ML-r2SCAN+rVV10 gives Pnma Ca3AsN(110) on P63/mmc InSe(0001) an interface dipole potential step ΔV of -2.03 eV.

ML-r2SCAN+rVV10 gives Pm-3m ScAl3(111) on a P-3m1 La2O2S(0001) substrate an interface dipole potential step ΔV of 1.96 eV.

ML-r2SCAN+rVV10 gives Pbcn Mo2C(101) on a P-3m1 Tm2O2S(0001) substrate an interface dipole potential step ΔV of 1.04 eV.

ML-r2SCAN+rVV10 predicts that Fddd Ag2SO4(001) on a 4H SiC(0001)A substrate has an interface dipole potential step ΔV of 0.50 eV.

ML-r2SCAN+rVV10 gives Pnma K2SO4(001) on a Cmcm InI(001) substrate an interface dipole potential step ΔV of -1.45 eV.

ML-r2SCAN+rVV10 gives P-3m1 PtSe2(0001) on an I4/mmm Ba2HfS4(001) substrate an interface dipole potential step ΔV of 0.68 eV.

ML-r2SCAN+rVV10 gives Fd-3m CoCr2O4(100) on P63mc BeO(10-10) an interface dipole potential step ΔV of -0.08 eV.

ML-r2SCAN+rVV10 gives Immm Na2PtO2(001) on a Fd-3m La2Hf2O7(110) substrate an interface dipole potential step ΔV of -0.76 eV.